Estimated by a model fitted to DFT

ML-HSE06 gives the Ge_Si–Sc_Si pair in β-silicon nitride a pair binding energy (positive = bound) for Ge_Si[0] + Sc_Si[1+] ⇌ (Ge_Si-Sc_Si)[1+] of 0.06 eV.

ML-predicted HSE06 gives interstitial Co next to interstitial Si in diamond cubic Si (space group Fd-3m) a pair binding energy (positive = bound) for Co_i[1+] + Si_i[0] ⇌ (Co_i-Si_i)[1+] of 1.04 eV.

estimated HSE06 gives the Sb_Ga–Vac_O pair in β-gallium(III) oxide (space group C2/m) (remark: shallow levels aren't counted) a transition level (2+/4+) above E_v of 1.5 eV.

ML-predicted r²SCAN predicts that interstitial Mo diffusion in zinc-blende boron arsenide (charge state +3) has a migration barrier of 2.72 eV.